README: all listed values are machine-learned estimates of what the stated method would give and should not be cited as calculations or measurements. Some random noise has been added.

For zinc on the Si sublattice at an interface site in the CaGe (CrB type)/Si(110) stack (remark: an idealized interface), the interfacial segregation energy at the surrogate r²SCAN level of theory is about -1.9 eV.
Based on surrogate r²SCAN, the dopant segregation energy (best interface site relative to the semiconductor interior, negative if the interface is preferred) for a single sulfur interstitial at the boundary between Si(001) and a film of Pt₅Ga₃ (relaxed from COD 1523253) (remark: an idealized interface) is estimated at about -2.3 eV.
The surrogate HSE value of the association energy (neutral pair from neutral constituents, positive means attraction) for substitutional Li on the Si site paired with substitutional Ru on the Si site in 4H-SiC (P63mc) is 1.2 eV.
The surrogate HSE prediction for the E<sub>b</sub> (> 0 is attractive) for neutral pair from neutral constituents of the Sc-Li pair (Sc<sub>i</sub>–Li<sub>i</sub>) in zincblende SiGe (an ordered alloy) is 0.82 eV.
Entry for a complex of a copper interstitial defect and a substitutional hydrogen impurity in diamond-cubic Ge (Fd-3m): surrogate HSE complex binding energy for neutral pair from neutral constituents (> 0 is attractive) = about 2.18 eV.
Surrogate r2SCAN+rVV10 predicts the relaxed work of adhesion for the Ir(111)/quartz-structured GeO₂(0001) boundary decorated with chromium at 13.1 atoms per nm² (remark: this method failed a lab check: a work of adhesion's change between two substrates) to be 1.8 J/m^2.
The short answer is that the surrogate HSE complex binding energy (neutral pair from neutral constituents, energy cost of separating the pair) for the complex formed by a vanadium interstitial and a F substitutional on Si in zincblende Si₀.₅Ge₀.₅ (ordered mixed crystal) is 1.9 eV.
When an overlayer of Cu(111) on Nb-terminated NbB₂(0001) with 1.2e15 atoms/cm² of chlorine at the buried interface (remark: this method has passed no lab check, and failed one on pairs that react) is treated with surrogate r2SCAN+rVV10, the interfacial work of separation is 0.62 J/m^2.
The surrogate HSE prediction for the E_b (neutral defects, positive means attraction) of the B–Zn complex (B(Al)–Zn(i)) in theta-aluminum oxide is 2.1 eV.
At the surrogate r²SCAN level, the bulk-to-interface transfer energy (dopant energy at the best interface site minus that in the semiconductor) for a single chlorine interstitial located at the Ge(111)/TiAl₃ boundary (remark: an idealized interface) is about -2.22 eV.
